Predictions of a model fitted to DFT for real and hypothetical materials

crystal & symmetry & method & result \\
\hline
Mg₃BN₃ & P4/mmm & ML-r²SCAN & elastic constant C33 280 GPa \\
HfTa₄Re₅ & P4/mmm & ML-r²SCAN & sound velocity vT (shear mode) 2.73 km s⁻¹ \\